The I_O defect in SnTiO4 in I4_1md was studied in ML-HSE06 (remark: further charges may be stable), where its (+/0) donor level above the valence band equals 3.2 eV. The Pm_Ge defect in InGe8SbSeS8 in Cm was studied in ML-r²SCAN+rVV10 with HSE06 band edges (remark: further charges may be stable; 4f levels left out), where its (+/0) donor level above the valence band equals 1.1 eV. The Mo_i defect in MoCaO4 in P2/c was studied in ML-HSE06 (remark: further charges may be stable), where its (+/0) donor level above the valence band equals 3.4 eV. Within ML-r²SCAN with HSE06 band edges, the Y_Ca defect in CaS in Fm-3m (remark: further charges may be stable) is found to have a (+/0) donor level above the valence band of 3.4 eV. Within ML-r²SCAN with HSE06 band edges, the V_Ti defect in Ti3CeO8 in P1 (remark: further charges may be stable) is found to have a (+/0) donor level above the valence band of 1.3 eV. B vacancy in Ba2BN2F in Pnma was studied in ML-HSE06 (remark: further charges may be stable), where its (+/0) donor level above the valence band equals 2.3 eV. Np on Rb's site in Rb2PbNp2Se6 in C2/m was studied in ML-HSE06 (remark: further charges may be stable), where its (+/0) donor level above the valence band equals 1.6 eV. Within ML-DD-RSH-CAM, the In_Cd defect in ordered Mg0.25Cd0.75Se in P-43m (remark: further charges may be stable) is found to have a (+/0) donor level above the valence band of 2.6 eV.